Estimates, from a fitted model

# ML-estimated band gap E_g [electron volts]; ML-estimated modulus of elasticity [gigapascals]; ML-estimated H_V [GPa]; ML-estimated shear modulus [GPa]
As2La8S15: 2.4, 77, 2.7, 30.2
lanthanum yttrium oxide (La1.9Y0.1O3): 5.4, 120, 6.1, 45.9
thulium copper sulfide (TmCu3S3): 1.6, 90, 2.7, 35.1
ClS8Si2Tb3: 2.9, 72, 3.4, 27.9
BiOPdSe (P4/nmm, tetragonal): 0.42, 80, 1.8, 32.0
Na2Hg(SnS3)2: 2.6, 27, 1.2, 10.3
Al0.2In1.8PO5: 4.1, 120, 6.5, 47.6
Na0.94Ni0.21O2Ti0.79 (R-3m): 2.4, 180, 6.0, 70
GdPt0.03Nb0.97O4: 4.8, 160, 5.8, 60
ZnSe0.51Te0.49: 2.2, 69, 1.3, 26.4
lithium cesium molybdenum bromide (Li0.25Cs2.75Mo2Br9): 2.4, 19, 0.9, 7.5
LaMgOP: 2.1, 120, 6.5, 49.9
GaH8LiN4: 4.6, 43, 2.6, 17.5
Fe2AgCl5O: 2.0, 30, 1.7, 11.2
Cu2BeGe0.3Sn0.7Se4: 1.3, 77, 3.2, 30.3
ZnCu2SnO4: 1.7, 100, 4.6, 37.6
Al2MoO12Pb6: 3.0, 60, 3.2, 23.6
Li2PbSeO6: 3.0, 110, 3.4, 42.2
Rb4Hg3TeI8Br6: 2.1, 15, 0.53, 5.6
BaFeN4O4S4: 2.4, 40, 2.7, 15.6
Bi1.7Sb0.3S1.7Se1.3: 0.9, 43, 1.0, 17.5
Hf2In4Na2S12Sr: 2.1, 57, 2.5, 22.5
BaBeO6Se2: 5.0, 56, 3.5, 21.9
copper barium tin sulfide (Cu2.49Ba6Sn4.51S16): 1.6, 53, 2.4, 20.7